Machine-learning estimates, not calculations

When the Nb_Ti-Ge_Ti associate in rutile TiO2 (space group P42/mnm) is calculated with ML-predicted hybrid DFT (HSE06), the binding energy E_b (> 0 is attractive) for Ge_Ti (q = 0) + Nb_Ti (q = 0) → (Ge_Ti–Nb_Ti) (q = 0) is -0.05 eV.

We ran ML-predicted hybrid DFT (HSE06) on the Na_Si-Ge_Si associate in hafnon (HfSiO4) (remark: shallow levels aren't counted) and found that its (-1/-2) charge transition level above the VBM is 2.51 eV.

When the Nb_Ga-Be_Ga associate in beta-Ga2O3 (space group C2/m) is calculated with ML-estimated hybrid DFT (HSE06) (remark: shallow levels aren't counted), the (+2/+1) charge transition level above the VBM is 0.33 eV.

We ran ML-predicted hybrid DFT (HSE06) on the P_Zr-Ga_Zr associate in baddeleyite (ZrO2) and found that its binding energy E_b (> 0 is attractive) for Ga_Zr (q = +1) + P_Zr (q = +1) → (Ga_Zr–P_Zr) (q = +2) is 0.79 eV.

When Zr on In's site next to interstitial N in bixbyite In2O3 (space group Ia-3) is calculated with estimated hybrid DFT (HSE06), the binding energy E_b (> 0 is attractive) for neutral pair from neutral constituents is 1.36 eV.

When C on Ga's site next to Na on Ga's site in wurtzite GaN (space group P63mc) is calculated with ML-predicted hybrid DFT (HSE06) (remark: shallow levels aren't counted), the (+2/+1) charge transition level above the VBM is 0.02 eV.

When Be on Ge's site next to interstitial O in rutile GeO2 (space group P42/mnm) is calculated with surrogate hybrid DFT (HSE06) (remark: shallow levels aren't counted), the (-1/-2) charge transition level above the VBM is 2.16 eV.

When a complex of vanadium on the Si site and Se on the C site in 4H-SiC (space group P63mc) is calculated with ML-estimated hybrid DFT (HSE06) (remark: shallow levels aren't counted), the (+1/0) charge transition level above the VBM is 2.77 eV.

When Ti-vacancy-assisted migration of Ti-site La in hcp Ti (space group P63/mmc) is calculated with ML-predicted DFT (r2SCAN), the migration barrier is 1.06 eV.

We ran ML-predicted hybrid DFT (HSE06) on a complex of the vanadium interstitial and Ge on the La site in hexagonal La2O3 (space group P-3m1) (remark: shallow levels aren't counted) and found that its (+6/+4) charge transition level above the VBM is 0.95 eV.

We ran ML-predicted DFT (r2SCAN) on migration of the Cr interstitial in diamond-cubic Ge (space group Fd-3m) (doubly positive) and found that its migration barrier is 0.63 eV.

When the Mn_i-Pd_Si associate in c-Si is calculated with ML-estimated hybrid DFT (HSE06), the binding energy E_b (> 0 is attractive) for Pd_Si (q = -1) + Mn_i (q = +1) → (Pd_Si–Mn_i) (q = 0) is 1.46 eV.

When the Na_i-Ni_W associate in tungstenite (WS2) (space group P63/mmc) is calculated with ML-estimated hybrid DFT (HSE06), the binding energy E_b (> 0 is attractive) for Ni_W (q = 0) + Na_i (q = +1) → (Ni_W–Na_i) (q = +1) is 0.1 eV.

We ran ML-hybrid DFT (HSE06) on Be on Zr's site next to Na on Zr's site in HfZrO4 (space group Pc) (an ordered alloy) and found that its binding energy E_b (> 0 is attractive) for Fermi level at the host's own trapped hole's level is 0.9 eV.

We ran surrogate hybrid DFT (HSE06) on interstitial H next to interstitial Na in α-Al2O3 (space group R-3c) and found that its binding energy E_b (> 0 is attractive) for neutral pair from neutral constituents is 4.06 eV.

We ran ML-predicted DFT (r2SCAN) on migration of the vanadium interstitial in zinc blende InP (space group F-43m) (triply positive) and found that its migration barrier is 1.42 eV.

We ran ML-DFT (r2SCAN) on migration of the Ti interstitial in wurtzite BeO (space group P63mc) (singly positive) and found that its migration barrier is 1.65 eV.

When Y on Zn's site next to Zr on Zn's site in wurtzite ZnO (space group P63mc) is calculated with ML-hybrid DFT (HSE06), the binding energy E_b (> 0 is attractive) for Y_Zn (q = +1) + Zr_Zn (q = +2) + e⁻ → (Y_Zn–Zr_Zn) (q = +2) is -0.53 eV.

When the F_i-Zn_Sc associate in bixbyite Sc2O3 is calculated with ML-hybrid DFT (HSE06) (remark: shallow levels aren't counted), the acceptor ionization energy (0/-1) is 1.58 eV.

When migration of the In interstitial in tetragonal SnO (space group P4/nmm) (triply positive) is calculated with estimated hybrid DFT (HSE06), the migration barrier is 0.75 eV.

When a complex of the vanadium interstitial and a N-on-B antisite in h-BN (space group P63/mmc) is calculated with ML-predicted hybrid DFT (HSE06), the binding energy E_b (> 0 is attractive) for n-type limit, E_F = E_c is 3.66 eV.

When the W_In-C_As associate in CuAu-I ordered InGaAs2 (chemically ordered alloy) is calculated with ML-predicted hybrid DFT (HSE06) (remark: shallow levels aren't counted), the (+1/0) charge transition level above the VBM is 0.56 eV.

When B-vacancy-assisted migration of B-site Ge in zinc blende BAs (space group F-43m) (singly negative) is calculated with surrogate hybrid DFT (HSE06), the migration barrier is 3.67 eV.

When the La_Ti-Ag_Sr associate in antiferrodistortive SrTiO3 is calculated with ML-hybrid DFT (HSE06), the binding energy E_b (> 0 is attractive) for Ag_Sr (q = -1) + La_Ti (q = -1) → (Ag_Sr–La_Ti) (q = -2) is 0.23 eV.